{"formula": "Sn(101)/single-layer phosphorene junction", "xc": "ML-r²SCAN+rVV10 with HSE06 band edges", "remark": "this method failed a lab check", "Schottky barrier height for electrons [eV]": 0.46}
{"formula": "In(101)/single-layer InSe junction", "xc": "ML-r²SCAN+rVV10 with HSE06 band edges", "remark": "this method failed a lab check", "Schottky barrier height for electrons [eV]": 0.11}
{"formula": "Pt(111)/single-layer MoSi2N4 junction", "xc": "ML-r²SCAN+rVV10 with HSE06 band edges", "remark": "this method failed a lab check", "Schottky barrier height for electrons [eV]": 1.39}
{"formula": "monolayer GaS on As(0001)", "xc": "ML-r²SCAN+rVV10 with HSE06 band edges", "remark": "this method failed a lab check", "Schottky barrier height for electrons [eV]": 0.76}
{"formula": "Sn(101)/single-layer h-BN junction", "xc": "ML-r²SCAN+rVV10 with HSE06 band edges", "remark": "this method failed a lab check", "Schottky barrier height for electrons [eV]": 2.82}
{"formula": "ZrSiS/single-layer MoTe2 junction", "xc": "ML-r²SCAN+rVV10 with HSE06 band edges", "remark": "this method failed a lab check", "Schottky barrier height for electrons [eV]": 1.06}
{"formula": "monolayer BiOI on V(110)", "xc": "ML-r²SCAN+rVV10 with HSE06 band edges", "remark": "this method failed a lab check", "Schottky barrier height for electrons [eV]": -0.63}
{"formula": "monolayer ZrNCl on TaSe2", "xc": "ML-r²SCAN+rVV10 with HSE06 band edges", "remark": "this method failed a lab check", "Schottky barrier height for electrons [eV]": 0.99}
{"formula": "CuZn(110)/single-layer PdSe2 junction", "xc": "ML-r²SCAN+rVV10 with HSE06 band edges", "remark": "this method failed a lab check", "Schottky barrier height for electrons [eV]": 0.94}
{"formula": "VTe2/single-layer PtTe2 junction", "xc": "ML-r²SCAN+rVV10 with HSE06 band edges", "remark": "this method failed a lab check", "Schottky barrier height for electrons [eV]": 0.75}
{"formula": "Y(10-10)/single-layer ZrSe3 junction", "xc": "ML-r²SCAN+rVV10 with HSE06 band edges", "remark": "this method failed a lab check", "Schottky barrier height for electrons [eV]": 0.10}
{"formula": "Y(0001)/single-layer WS2 junction", "xc": "ML-r²SCAN+rVV10 with HSE06 band edges", "remark": "this method failed a lab check", "Schottky barrier height for electrons [eV]": 0.57}
{"formula": "WSi2(110)/single-layer ZrSe3 junction", "xc": "ML-r²SCAN+rVV10 with HSE06 band edges", "remark": "this method failed a lab check", "Schottky barrier height for electrons [eV]": 0.28}
{"formula": "Pt(100)/single-layer h-BN junction", "xc": "ML-r²SCAN+rVV10 with HSE06 band edges", "remark": "this method failed a lab check", "Schottky barrier height for electrons [eV]": 3.86}
{"formula": "Ru(10-10)/single-layer WSe2 junction", "xc": "ML-r²SCAN+rVV10 with HSE06 band edges", "remark": "this method failed a lab check", "Schottky barrier height for electrons [eV]": 0.85}
{"formula": "AuAl2(111)/single-layer h-BN junction", "xc": "ML-r²SCAN+rVV10 with HSE06 band edges", "remark": "this method failed a lab check", "Schottky barrier height for electrons [eV]": 2.41}
{"formula": "ZrSiTe/single-layer SnSe2 junction", "xc": "ML-r²SCAN+rVV10 with HSE06 band edges", "remark": "this method failed a lab check", "Schottky barrier height for electrons [eV]": 0.24}
{"formula": "Ag(100)/single-layer MoTe2 junction", "xc": "ML-r²SCAN+rVV10 with HSE06 band edges", "remark": "this method failed a lab check", "Schottky barrier height for electrons [eV]": 0.47}
{"formula": "NbSe2/single-layer PtSe2 junction", "xc": "ML-r²SCAN+rVV10 with HSE06 band edges", "remark": "this method failed a lab check", "Schottky barrier height for electrons [eV]": 1.34}
{"formula": "HfN(100)/single-layer SnS junction", "xc": "ML-r²SCAN+rVV10 with HSE06 band edges", "remark": "this method failed a lab check", "Schottky barrier height for electrons [eV]": 0.52}
{"formula": "ZrSiTe/single-layer ZrS2 junction", "xc": "ML-r²SCAN+rVV10 with HSE06 band edges", "remark": "this method failed a lab check", "Schottky barrier height for electrons [eV]": 0.29}
{"formula": "Pb(111)/single-layer ZrNCl junction", "xc": "ML-r²SCAN+rVV10 with HSE06 band edges", "remark": "this method failed a lab check", "Schottky barrier height for electrons [eV]": 0.14}
{"formula": "monolayer WSe2 on Au(111)", "xc": "ML-r²SCAN+rVV10 with HSE06 band edges", "remark": "this method failed a lab check", "Schottky barrier height for electrons [eV]": 0.93}
{"formula": "monolayer SnSe2 on Au(100)", "xc": "ML-r²SCAN+rVV10 with HSE06 band edges", "remark": "this method failed a lab check", "Schottky barrier height for electrons [eV]": 0.03}